Machine-learning estimates, not calculations

Calculations on the TiRe (100)/Mn2Au (001) interface with ML-predicted r2SCAN+rVV10 yield an interfacial work of separation of 4.41 J m-2. With ML-predicted r2SCAN+rVV10, we obtain for the PdCu3 (111)/ZnTe (111)A interface (remark: this method failed a lab check: work of separation) an interfacial work of separation of 1.2 J m-2. With ML-predicted r2SCAN+rVV10, we obtain for the LaMg (111)/Ta2O5 (100) interface (remark: this method failed a lab check: work of separation) an interfacial work of separation of 1.81 J m-2. With ML-predicted r2SCAN+rVV10, we obtain for P63/mmc Ti(0001) on P-3m1 SrZn2P2(0001) (remark: this method failed a lab check: work of separation) an interfacial work of separation of 2.62 J m-2.